Machine-learning estimates, not calculations

Formula; Space group; System; Theory; Remark; Result
wurtzite AlN; -; Re at an Al site beside Mg substituting for Al; surrogate HSE06; shallow levels aren't counted; ε(+2/+1) − E_V 0.75 eV
2H-MoS2; P63/mmc; substitutional As on the S sublattice paired with an extra, interstitial C atom; ML-HSE06; shallow levels aren't counted; (+1/0) level measured from the valence band maximum 1.13 eV
α-Al2O3; -; Be replacing an Al atom next to a Mn_i interstitial; ML-estimated HSE06; shallow levels aren't counted; +3/+2 ionization level above the VBM 0.93 eV
α-quartz SiO2; -; complex of an extra, interstitial C atom and a F interstitial; ML-HSE06; shallow levels aren't counted; transition level above valence band (+1/0) 3.56 eV
polar orthorhombic HfO2; -; nearest-neighbor pair of a Li_i interstitial and Be in place of one Hf atom; ML-predicted HSE06; shallow levels aren't counted; (-1/-3) level measured from the valence band maximum 5.99 eV
4H-SiC; -; nearest-neighbor pair of a S_Si substitution and S substituting for Si; ML-HSE06; shallow levels aren't counted; ε(+1/0) − E_V 2.38 eV
periclase (MgO); -; gallium in place of one magnesium atom beside chlorine substituting for oxygen; ML-predicted HSE06; shallow levels aren't counted; transition level above valence band (+2/0) 5.01 eV
orthorhombic Si2N2O; -; Hf on Si's site next to P on N's site; surrogate HSE06; shallow levels aren't counted; location of ε(0/-1) above the valence band edge 5.49 eV